(010)-oriented NbTa2LaN6 surface [Cm], from the bulk band edges
functional: ML-hybrid DFT (HSE06)
E_vac − E_VBM: 5.15 eV

HgAg8Ti4LaSe [P2]
functional: ML-r²SCAN, quasi-harmonic to first order
mean linear thermal expansion coefficient at 300 K from r2SCAN: 15.2 ppm/°C

amorphous Be0.7Zr0.3O1.3 on Si
functional: ML-r²SCAN with hybrid band edges
remark: a learned potential made the glass; this method failed a lab check
electron barrier height: 1.81 eV

(10-10)-oriented CoV3C2 surface [P63/mmc]
functional: an ML model of the study of adsorption in HSE06+D4 (starting from r²SCAN's structures)
E_ads(H) from HSE06+D4: -0.90 eV

Ba2CaAu2 [Ibam]
functional: ML-DFT (r2SCAN)
formation energy from the elements: -0.66 eV atom⁻¹

Au2GaBeZr4 [P1]
functional: ML-DFT (r2SCAN)
formation energy from the elements: -0.48 eV atom⁻¹

Ta7Cu3O19 [P63]
functional: ML-r²SCAN+U
electron band mass: 1.38 m₀

calcium heptafluorotantalate [Pa-3], iron at the tantalum position (Fe(Ta))
functional: ML-r²SCAN with HSE06 band edges
remark: further charges may be stable
(0/-1) acceptor level above the valence band: 3.16 eV

NiPtO3 [R-3], (0001) surface
functional: ML-DFT (r2SCAN)
E_vac − E_VBM: 5.36 eV

calcium orthostannate [Cmce]
functional: ML-DFT (r2SCAN)
remark: without LO-TO splitting
maximum zone-center phonon frequency (no LO-TO splitting): 724 1/cm

Mn2NiS4 [C2/m]
functional: ML-r²SCAN+rVV10
remark: without LO-TO splitting
maximum zone-center phonon frequency (no LO-TO splitting): 341 1/cm

LaRu2 in contact with CdZnTe2 (001)
functional: ML-r²SCAN with HSE06 band edges
remark: this method failed a lab check
Schottky barrier height for electrons: 0.11 eV